Machine-learning estimates, not calculations

- P63/mmc NbSe2(0001) on Pnma NiSi(111): ML-r2SCAN+rVV10 separation work 1.52 J/m2
- film of antifluorite Ir$_2$P(110) on cubic Mg$_2$Ge(110): ML-r2SCAN+rVV10 (remark: this method failed a lab check: work of separation) separation work 2.74 J/m2
- film of cubic FeNi$_3$(111) on trigonal SnSe$_2$(0001): ML-r2SCAN+rVV10 (remark: this method failed a lab check: work of separation) separation work 2.3 J/m2
- film of rock-salt MgO(100) on cubic CuI(110): ML-r2SCAN+rVV10 separation work 0.24 J/m2
- P4/nmm Ta2Se(001) on Fm-3m ScB12(100): ML-r2SCAN+rVV10 separation work 0.57 J/m2
- film of body-centered tetragonal In(110) on scheelite-type CaZnF$_4$(001): ML-r2SCAN+rVV10 (remark: this method failed a lab check: work of separation) separation work 0.28 J/m2
- Fdd2 PtF4(100) on P-3m1 Ba5Nb4O15(0001): ML-r2SCAN+rVV10 separation work 1.17 J/m2
- Fm-3m Li2Se(111) on R-3m RbLaO2(0001): ML-r2SCAN+rVV10 separation work 0.25 J/m2